ML estimates for real and hypothetical materials (not first-principles results):

monoclinic Sc₅AsTe₅ (C2/m, no. 12) by ML-r2SCAN -> predicted E_g 0.00 eV
triclinic C₁₆H₂₂F₂O₂₀P₄Zn₃ (P1̄, no. 2) by ML-r2SCAN+rVV10 -> predicted E_g 3.95 eV